Surrogate-model predictions

[ML-r2SCAN+rVV10] P3₁21 Te(10-10)/I-42d CuAlTe₂(110): work per unit area to separate the interface into two free surfaces = 0.4 J/m²
[ML-r2SCAN+rVV10] Im-3m W(111)/R-3m SnSb₂Te₄(0001) (remark: this method failed a lab check: work of separation): work per unit area to separate the interface into two free surfaces = 2.2 J/m²
[ML-r2SCAN+rVV10] P4/mmm SrNb₄O₆(001)/P6₃/m Si₃N₄(10-10) (remark: this method failed a lab check: work of separation): work per unit area to separate the interface into two free surfaces = 2.2 J/m²
[ML-r2SCAN+rVV10] I-42d SiO₂(110)/P2/c LuTaO₄(010): work per unit area to separate the interface into two free surfaces = 2.2 J/m²
[ML-r2SCAN+rVV10] Cmcm ZrSi(001) on I4/mmm In(110): work per unit area to separate the interface into two free surfaces = 1.6 J/m²
[ML-r2SCAN+rVV10] P63/mmc Pt2B(0001) on Fm-3m Cs2TeBr6(111) (remark: this method failed a lab check: work of separation): work per unit area to separate the interface into two free surfaces = 0.6 J/m²
[ML-r2SCAN+rVV10] Fm-3m Rh(110)/R-3m RbErS₂(10-11) (remark: this method failed a lab check: work of separation): work per unit area to separate the interface into two free surfaces = 1.4 J/m²
[ML-r2SCAN+rVV10] P6₂22 TaGe₂(0001)/P4/mmm SrNb₄O₆(001): work per unit area to separate the interface into two free surfaces = 1.6 J/m²
[ML-r2SCAN+rVV10] R-3m KSmS2(10-14) on I4/mcm SrS2(001): work per unit area to separate the interface into two free surfaces = 0.5 J/m²
[ML-r2SCAN+rVV10] Pm-3m TmTl(110)/Fm-3m ScAs(100): work per unit area to separate the interface into two free surfaces = 1.5 J/m²
[ML-r2SCAN+rVV10] Ag(001)/Sr-terminated SrMoO₃(001) (cubic perovskite structure) (remark: this method has passed no lab check, and failed one on pairs that react): reversible work per unit area to separate the interface into two free surfaces = 1 J/m²
[ML-r2SCAN+rVV10] Pm-3n Nb₃Sn(100)/Fm-3m YN(100) (remark: this method failed a lab check: work of separation): work per unit area to separate the interface into two free surfaces = 2.1 J/m²
[ML-r2SCAN+rVV10] R-3 CrBr3(0001) on Fm-3m Cs2TeCl6(111): work per unit area to separate the interface into two free surfaces = 0.2 J/m²
[ML-r2SCAN+rVV10] I41md TaP(001) on Pa-3 SrN2O6(100) (remark: this method failed a lab check: work of separation): work per unit area to separate the interface into two free surfaces = 3.4 J/m²
[ML-r2SCAN+rVV10] Fd-3m TiW(100) [bcc (100)]/Pm-3m HfRu(110): work per unit area to separate the interface into two free surfaces = 4.2 J/m²
[ML-r2SCAN+rVV10] Pm-3m PdCu₃(100)/I-4 ZnGa₂S₄(100) (remark: this method failed a lab check: work of separation): work per unit area to separate the interface into two free surfaces = 1.5 J/m²
[ML-r2SCAN+rVV10] I4/mmm TiGa3(001) on P-3m1 MgAl2C2(0001) (remark: this method failed a lab check: work of separation): work per unit area to separate the interface into two free surfaces = 1.8 J/m²
[ML-r2SCAN+rVV10] I4/m Ti4O5(100) on Fm-3m NaF(100) (remark: this method failed a lab check: work of separation): work per unit area to separate the interface into two free surfaces = 0.7 J/m²
[ML-r2SCAN+rVV10] Pnma SrTa2O6(100) on Pnma YScO3(001): work per unit area to separate the interface into two free surfaces = 2.7 J/m²
[ML-r2SCAN+rVV10] Pm-3m CoAl(100)/P6₃/mmc Pt₂Si₃(0001): work per unit area to separate the interface into two free surfaces = 5.1 J/m²
[ML-r2SCAN+rVV10] R-3m LiPb(11-20)/P6₃/mmc Be(10-10): work per unit area to separate the interface into two free surfaces = 1.6 J/m²
[ML-r2SCAN+rVV10] Pm-3m YPt₃(100)/I-42d CaGeN₂(100) (remark: this method failed a lab check: work of separation): work per unit area to separate the interface into two free surfaces = 2.7 J/m²
[ML-r2SCAN+rVV10] P-3m1 SiTe₂(0001)/Pm-3m Ni₃Si(111): work per unit area to separate the interface into two free surfaces = 1.5 J/m²
[ML-r2SCAN+rVV10] Pnma Co₂Si(101)/P6₃mc CdSe(10-10) (remark: this method failed a lab check: work of separation): work per unit area to separate the interface into two free surfaces = 1.8 J/m²